Surrogate-model predictions for possibly hypothetical materials (not simulated directly)

| compound | symmetry | system | functional | remark | result |
|---|---|---|---|---|---|
| MgSe0.125Te0.875/Zn0.25Mg0.75Te on CdTe(001) | - | - | ML-HSE06 + spin-orbit coupling | this method failed a lab check | electron barrier from the first layer into the second -0.07 eV |
| amorphous 76.5SrO·19.8Ga$_{2}$O$_{3}$·3.7La$_{2}$O$_{3}$ | - | - | an ML model of a learned potential | - | density 4.44 g/cm³ |
| ScSe on CdZnTe2(001) | - | - | ML-r2SCAN | - | interface energy -0.23 J/m² |
| monoclinic NbAlO$_{4}$ | #12 | - | ML-r2SCAN | - | static dielectric constant 12.9 |
| film of Cd(0001) on GaN(11$\bar{2}$0) | - | - | ML-r²SCAN+rVV10 | this method failed a lab check | work of separation 0.96 J/m² |
| monoclinic TiPbO$_{4}$ | #13 | - | ML-PBE0 | - | static dielectric constant 32.0 |
| monoclinic W$_{4}$NiS$_{8}$ | #11 | missing W atom | ML-HSE06 | further charges may be stable | transition level above valence band (0/-1) 0.30 eV |
| PbZr$_{x}$Ti$_{1-x}$O$_{3}$ (x = 0.75)/LaScO$_{3}$ heterojunction (substrate: Ca$_{0.5}$Pb$_{0.5}$SnO$_{3}$(001)) | - | - | an ML model of a dielectric-dependent hybrid + spin-orbit coupling | this method failed a lab check | electron barrier from the first layer into the second 2.13 eV |
| trigonal Pt$_{3}$Fr$_{2}$S$_{4}$ | #150 | - | ML-HSE06 | - | predicted band gap 2.51 eV |
| BaSrCu2S3 | C2/m | K on Ba's site | ML-r²SCAN with HSE06 band edges | further charges may be stable | transition level above valence band (0/-1) 0.13 eV |
| rhombohedral Ta$_{2}$NiTe$_{2}$O$_{10}$ | #166 | - | ML-r²SCAN, quasi-harmonic to first order | - | mean linear thermal expansion at 300 K by r2SCAN 8.1 10⁻⁶/K |
| amorphous Al$_{0.54}$Si$_{0.29}$Hf$_{0.17}$O$_{0.692}$N$_{0.692}$ | - | - | ML-r²SCAN with HSE06's shift | a learned potential made the glass; this method failed a lab check | predicted Tauc gap 4.22 eV |
| amorphous Ge$_{11}$As$_{26}$Te$_{63}$ | - | - | ML-HSE06 | a learned potential made the glass | predicted gap without tail states 1.34 eV |
| monoclinic V$_{2}$ZrCuO$_{6}$ | #4 | - | ML-r²SCAN+U | - | formation energy -2.56 eV per atom |
| rhombohedral OFe$_{3}$(0001) | #166 | - | an ML model of the study of adsorption in HSE06 (starting from r²SCAN's structures) | - | adsorption energy of H by HSE06 -0.73 eV |
| amorphous La44Si22Al18Hf16 oxide | - | - | ML-r²SCAN with HSE06's shift | a learned potential made the glass; this method failed a lab check | predicted Tauc gap 5.90 eV |